Rough figures, taken from calculations and perturbed at random.

Approximate DFT-r2SCAN predicts the band offset shift (Si0.75Ge0.25 − Si) for an interfacial C_Ge or C_Si defect in the Si0.75Ge0.25/Si(110) heterostructure (0.6×10¹⁴ per cm²) (remark: the alloy is an ordered stand-in) to be -0.01 eV.
Turning to an interfacial C_Ge or C_Si defect in the Si0.75Ge0.25/Si(001) heterostructure (1.69×10¹⁴ per cm²) (remark: the alloy is an ordered stand-in), the approximate DFT-HSE06 band offset shift (Si0.75Ge0.25 − Si) amounts to about 0.0 eV.
The approximate DFT-r2SCAN value of the band alignment shift δ(E_Ge − E_Si) for the Ge/Si(111) heterojunction with O incorporated interstitially at the interface (1.95×10¹⁴ per cm²) is -0.02 eV.
Here the band offset shift (GaAs − Ge) for the GaAs/Ge(001) heterojunction with C replacing an interfacial Ge atom (1.55×10¹⁴ per cm²) is given by approximate DFT-r2SCAN as 0.05 eV.
Based on approximate DFT-r2SCAN, the band offset shift (GaAs − Ge) for Pb in place of Ge at the interface of GaAs on Ge(001) (1.55×10¹⁴ per cm²) is estimated at about 0.08 eV.
Estimated band offset shift (Si0.5Ge0.5 − Ge) for an interstitial O atom at the Si0.5Ge0.5-on-Ge(001) interface (1.55×10¹⁴ per cm²) (remark: the alloy is an ordered stand-in) (approximate DFT-HSE06): about 0.0 eV.
